Values estimated by a neural network (not calculations):

When aluminum-site magnesium (Mg_Al) in ordered Ga1.75Al0.25O3 (P-1, #2) (in the growth environment that most promotes this defect) is calculated with ML-r²SCAN with HSE06 band edges (remark: further charges may be stable), the formation energy (EF = Eg/2) is 1.04 eV.

When Cu2Sb on ZnO(0001) is calculated with ML-r²SCAN with HSE06 band edges (remark: this method failed a lab check), the Ec − EF at the interface is -0.26 eV.

We ran ML-hybrid DFT (HSE06) on Br6RhRu (R-3, #148) and found that its optical permittivity ε_opt is 6.44.

We ran ML-DFT-PBEsol on Ti4SiB7Ir4 (R-3m) and found that its bulk elastic modulus is 273 GPa.

When MoO9S2 (P2_1/c, #14) is calculated with ML-hybrid DFT (HSE06), the optical permittivity ε_opt is 2.74.

We ran ML-r²SCAN+rVV10 on O6TiZr2 (C2/m, #12) (remark: without LO-TO splitting) and found that its highest Γ-point phonon frequency is 788 cm^-1.

When Ba2HfO4 (Pbam) is calculated with ML-DFT (r2SCAN) (remark: without LO-TO splitting), the highest Γ-point phonon frequency is 599 cm^-1.

We ran ML-DFT (r2SCAN) on the (100) surface of TiCoGe (F-43m) and found that its r²SCAN ΔE_ads(O) is -1.91 eV.

When Co2InNb2 (P4/mbm, #127) is calculated with ML-DFT (r2SCAN), the shear modulus is 87 GPa.

We ran ML-DFT (r2SCAN) on Ca7N2Ti3 (P2/m, #10) and found that its estimated band gap is 0.00 eV.

When BeGaLaPt2Y (Cm, #8) is calculated with ML-DFT (r2SCAN), the estimated band gap is 0.00 eV.

We ran ML-r²SCAN+rVV10 on the ZrTe5 bilayer (remark: this method failed a lab check) and found that its interlayer separation energy is 0.270 J m-2.

We ran ML-DFT (r2SCAN) on a neutral barium-site vacancy (V_Ba) in Ba4IN2 (R-3m, #166) (Ba-rich growth conditions) and found that its formation energy is 1.34 eV.

We ran ML-DFT (r2SCAN) on the (001) surface of Na2B5C2N3 (C2) (from the bulk band edges) and found that its ionization potential is 2.05 eV.

When amorphous SiO2/HfO2 with a mixed-oxide dipole layer (75% Te, 25% Al) is calculated with ML-DFT (r2SCAN) (remark: a learned potential made the glass; this method failed a lab check; the HfO2 is largely crystalline), the change in threshold voltage is -0.661 V.

We ran ML-DFT (r2SCAN) on amorphous Co77Ti20B3 oxynitride with 14% N (remark: a learned potential made the glass) and found that its static dielectric constant is 16.9.